Machine-learning estimates, not calculations

ML-predicted r2SCAN+rVV10 predicts that Mg₂SiO₄(101) (Pnma) covered by CoSi(111) (P2₁3) (remark: this method failed a lab check: work of separation) has a work of separation of 1.56 J m⁻².

ML-predicted r2SCAN+rVV10 predicts that BaWO₄(101) (I4₁/a) covered by Ti₅Si₃(10-10) (P6₃/mcm) (remark: this method failed a lab check: work of separation) has a work of separation of 1.06 J m⁻².

ML-predicted r2SCAN+rVV10 predicts that Ti₂AlC(0001) (P6₃/mmc) covered by Cu(100) (Fm-3m) has a work of separation of 4.33 J m⁻².

ML-predicted r2SCAN+rVV10 predicts that NiAl(110) (Pm-3m) covered by TaSi₂(10-10) (P6₄22) has a work of separation of 2.9 J m⁻².

ML-predicted r2SCAN+rVV10 predicts that R-3c LaAlO3(11-20) on P2/c InNbO4(110) has a work of separation of 2.17 J m⁻².

ML-predicted r2SCAN+rVV10 predicts that AgTcO₄(001) (I4₁/a) covered by ThN(100) (Fm-3m) (remark: this method failed a lab check: work of separation) has a work of separation of 4.44 J m⁻².

ML-predicted r2SCAN+rVV10 predicts that NbGa₃(001) (I4/mmm) covered by K(110) (Im-3m) has a work of separation of 1.07 J m⁻².

ML-predicted r2SCAN+rVV10 gives W(110) (Im-3m) covered by IrO₂(101) (P4₂/mnm) a work of separation of 4.88 J m⁻².

ML-predicted r2SCAN+rVV10 gives Ta₂O₅(111) (C2/c) covered by Nb₂Se(001) (C2/m) (remark: this method failed a lab check: work of separation) a work of separation of 0.66 J m⁻².

ML-predicted r2SCAN+rVV10 predicts that Cr(110) (Im-3m) covered by Nb₅Te₄(110) (I4/m) has a work of separation of 1.92 J m⁻².

ML-predicted r2SCAN+rVV10 predicts that Ni₃Sn₄(20-1) (C2/m) covered by LuIr₂(100) (Fd-3m) has a work of separation of 3.06 J m⁻².

ML-predicted r2SCAN+rVV10 predicts that HfRu(111) (Pm-3m) covered by PrB₆(111) (Pm-3m) has a work of separation of 3.42 J m⁻².

ML-predicted r2SCAN+rVV10 gives Ni₃S₂(01-12) (R32) covered by Zr(10-11) (P6₃/mmc) a work of separation of 4.22 J m⁻².

ML-predicted r2SCAN+rVV10 gives CaS(100) (Fm-3m) covered by RuB₂(110) (Pmmn) (remark: this method failed a lab check: work of separation) a work of separation of 0.92 J m⁻².

ML-predicted r2SCAN+rVV10 gives P63/mmc Nb2GaC(0001) on F-43m CdSe(111)A (remark: this method failed a lab check: work of separation) a work of separation of 2.88 J m⁻².

ML-predicted r2SCAN+rVV10 gives Ru(0001) on V-ended V2AlC(0001) (211 MAX structure) (remark: this method has passed no lab check, and failed one on pairs that react) a work of separation of 6 J m⁻².